Predictions of a model fitted to DFT for known or invented materials (not first-principles results):

1. Hf (#194), dilute Cu solute: ML-r2SCAN heat of solution from its element 0.66 eV
2. NiTe₂/monolayer SnS₂ junction: ML-r2SCAN+rVV10 unrelaxed work of separation 0.28 J/m²
3. Mo₇ZnNb₈ (#71), (010)-oriented surface: ML-RPBE adsorption energy of O by RPBE -2.06 eV
4. Al6GaSiNi2Pt2 (Pn-3m): ML-r2SCAN (remark: without LO-TO splitting) top optical phonon 386 cm-1
5. LaMg3Bi3 (R-3), Li on Mg's site: ML-r2SCAN+rVV10 with HSE06 band edges (remark: further charges may be stable) transition level above valence band (0/-1) 0.00 eV
6. Cu2CdSnTe2S2 (C2), interstitial H, in the growth that favours it most: ML-r2SCAN with HSE06 band edges (remark: further charges may be stable) formation energy with Fermi level in mid gap 1.44 eV
7. junction between In₀.₁₂₅Al₀.₃₇₅Ga₀.₅N and Ga₀.₆₂₅Al₀.₃₇₅N grown on In₀.₃₇₅Ga₀.₆₂₅N(0001): ML-HSE06 + SOC (remark: this method failed a lab check) hole barrier from the first layer into the second 0.01 eV
8. Mn₂MgBa₄O₉ (#150): ML-r2SCAN+U mean electron mass 13.4 m_e